Q: What does ML-r2SCAN with HSE06 band edges give for interstitial hydrogen in Cu2AlBSe4 [No. 82] (in the growth environment that most promotes this defect) (remark: further charges may be stable)?
A: The formation energy in the -1 charge state with the Fermi level at the valence band maximum is 2.6 eV.

Q: What does ML-r2SCAN with HSE06 band edges give for Rh on Zn's site in Zn4Te3S [P-43m] (in the growth that favours it most) (remark: further charges may be stable)?
A: The formation energy in the -1 charge state with the Fermi level at the valence band maximum is 2.5 eV.

Q: What does ML-r2SCAN with HSE06 band edges give for oxygen on the fluorine site in rhombohedral dysprosium oxide fluoride (in the growth environment that most promotes this defect) (remark: further charges may be stable)?
A: The formation energy in the -1 charge state with the Fermi level at the valence band maximum is 2.5 eV.

Task: estimate the ML-r2SCAN+rVV10 with HSE06 band edges result for a fluorine atom occupying a sulfur lattice site in AuPS4 [No. 2] (in the growth environment that most promotes this defect) (remark: further charges may be stable).
Answer: formation energy in the -1 charge state with the Fermi level at the valence band maximum 2.5 eV

Task: estimate the ML-r2SCAN+rVV10 with HSE06 band edges result for a missing mercury atom in Tl4Ga8Hg3P12Se3 [No. 160] (in the growth environment that most promotes this defect) (remark: further charges may be stable).
Answer: formation energy in the -1 charge state with the Fermi level at the valence band maximum 1.5 eV

Q: What does ML-r2SCAN+rVV10 with HSE06 band edges give for a calcium atom occupying a rubidium lattice site in Rb2CrS2 [No. 71] (in the growth environment that most promotes this defect) (remark: further charges may be stable)?
A: The formation energy in the -1 charge state with the Fermi level at the valence band maximum is 4.1 eV.

Task: estimate the ML-r2SCAN+rVV10 with HSE06 band edges result for a missing mercury atom in SrHgSe2 [No. 26] (in the growth environment that most promotes this defect) (remark: further charges may be stable).
Answer: formation energy in the -1 charge state with the Fermi level at the valence band maximum 2.0 eV

Task: estimate the ML-r2SCAN with HSE06 band edges result for Zn on Ge's site in TiGe2O6 [C2/c] (in the growth that favours it most) (remark: further charges may be stable).
Answer: formation energy in the -1 charge state with the Fermi level at the valence band maximum 5.4 eV

Q: What does ML-r2SCAN+rVV10 with HSE06 band edges give for a magnesium atom occupying a copper lattice site in CuMn3As2Te2 [No. 115] (in the growth environment that most promotes this defect) (remark: further charges may be stable)?
A: The formation energy in the -1 charge state with the Fermi level at the valence band maximum is 2.5 eV.

Q: What does ML-r2SCAN+rVV10 with HSE06 band edges give for a germanium atom occupying a phosphorus lattice site in ordered AlSb0.25P0.75 [No. 215] (in the growth environment that most promotes this defect) (remark: further charges may be stable)?
A: The formation energy in the -1 charge state with the Fermi level at the valence band maximum is 1.6 eV.

Task: estimate the ML-r2SCAN with HSE06 band edges result for an oxygen atom occupying a selenium lattice site in silver hexaselenohypodiphosphate [No. 19] (in the growth environment that most promotes this defect) (remark: further charges may be stable).
Answer: formation energy in the -1 charge state with the Fermi level at the valence band maximum 2.5 eV

Q: What does ML-r2SCAN+rVV10 with HSE06 band edges give for interstitial hydrogen in MgGeTe2 [No. 166] (in the growth environment that most promotes this defect) (remark: further charges may be stable)?
A: The formation energy in the -1 charge state with the Fermi level at the valence band maximum is 2.1 eV.

Q: What does ML-r2SCAN with HSE06 band edges give for interstitial S in Ca5SeS4 [C2/m] (in the growth that favours it most) (remark: further charges may be stable)?
A: The formation energy in the -1 charge state with the Fermi level at the valence band maximum is 5.5 eV.

Task: estimate the ML-r2SCAN with HSE06 band edges result for a fluorine atom occupying an oxygen lattice site in Ca3In4O9 [No. 35] (in the growth environment that most promotes this defect) (remark: further charges may be stable).
Answer: formation energy in the -1 charge state with the Fermi level at the valence band maximum 4.3 eV

Task: estimate the ML-r2SCAN with HSE06 band edges result for As vacancy in Be2Sn2As3Sb [C2] (in the growth that favours it most) (remark: further charges may be stable).
Answer: formation energy in the -1 charge state with the Fermi level at the valence band maximum 2.1 eV

Q: What does ML-r2SCAN+rVV10 with HSE06 band edges give for a nitrogen atom occupying a sulfur lattice site in tin(II) sulfide [No. 62] (in the growth environment that most promotes this defect) (remark: further charges may be stable)?
A: The formation energy in the -1 charge state with the Fermi level at the valence band maximum is 2.6 eV.